Estimates from a network trained on simulations for possibly hypothetical materials (not simulated directly):

| compound | space group | theory | mh* (∥ c) [m₀] |
|---|---|---|---|
| NaRuF6 | R-3 | ML-DFT-r2SCAN | 17 |
| Al3GeBi4F23 | P-1 | ML-DFT-r2SCAN | 8 |
| PSIF4 | I4cm | ML-r²SCAN+rVV10 | 4 |
| LiNaGe2Cl6 | R3 | ML-r²SCAN+rVV10 | 2.0 |
| Ti8Mo7RhO8F16 | Cm | ML-r²SCAN+U | 8 |
| ZrTiGe2O5 | I41md | ML-DFT-r2SCAN | 2.5 |
| Li2Te | P63/mmc | ML-r²SCAN+rVV10 | 0.8 |
| Sc3BO6 | Cmc21 | ML-DFT-r2SCAN | 1.3 |
| Rb4MgCuSb2P | Pnma | ML-r²SCAN+rVV10 | 4 |
| MgLa2S4 | Pnma | ML-DFT-r2SCAN | 1.8 |
| ordered K0.125Na0.875AcTe2 | R-3m | ML-r²SCAN+rVV10 | 1.7 |
| RbGdPo2 | R-3m | ML-r²SCAN+rVV10 | 2.7 |
| CsCdSbBr6 | P312 | ML-r²SCAN+rVV10 | 14 |
| RbUO2(BO3) | P21/c | ML-DFT-r2SCAN | 2.4 |
| LiScF4 | P31 | ML-DFT-r2SCAN | 14 |
| TaHS2 | R3m | ML-r²SCAN+rVV10 | 1.1 |
| NaLi2AgS2 | Ibam | ML-DFT-r2SCAN | 0.5 |
| KLiNpS3 | Cmcm | ML-r²SCAN+rVV10 | 4 |
| MgLaAlO4 | Imma | ML-DFT-r2SCAN | 2.3 |
| Gd2NiTiO6 | R3 | ML-r²SCAN+U | 7 |
| CsAsF4 | P21 | ML-DFT-r2SCAN | 11 |
| SrAl2Ge2O8 | P21/c | ML-DFT-r2SCAN | 8 |
| HgGeF6 | R-3 | ML-DFT-r2SCAN | 4 |
| Sb4H14Cl4O2Co | P21/c | ML-r²SCAN+rVV10 | 4 |
| Tc2O5(TeO4)2 | Pba2 | ML-r²SCAN+rVV10 | 9 |
| Cs2CdBr2F2 | P21212 | ML-r²SCAN+rVV10 | 10 |
| ordered Mn2ZnSi0.75Ge0.25O6 | C2/c | ML-r²SCAN+U | 6 |
| SrSc3Nb2N3O18 | P312 | ML-DFT-r2SCAN | 10 |
| Si14H14N8NiO2 | P21/c | ML-r²SCAN+rVV10 | 5 |
| Pd2KInO4 | P4/mmm | ML-DFT-r2SCAN | 2.5 |
| BaSrAg2N2 | P21 | ML-r²SCAN+rVV10 | 2.3 |
| Cs3Ba2PaTe6 | C2/m | ML-r²SCAN+rVV10 | 4 |